Q: What does ML-DFT-r2SCAN give for Li3Ni4Cu (Pmna)?
A: The ωp is 4.49 eV.

Q: What does ML-DFT-r2SCAN give for NbNiB3 (Cmcm, no. 63)?
A: The heat of formation is -0.54 eV per atom.

Q: What does ML-DFT-r2SCAN give for a V3Sb contact on AlGaN2(0001)?
A: The specific interface energy γi is 0.92 J m-2.

Q: What does ML-DFT-HSE06 give for Cs2Bi2V2WO12 (C2/c)?
A: The estimated band gap Eg is 4.34 eV.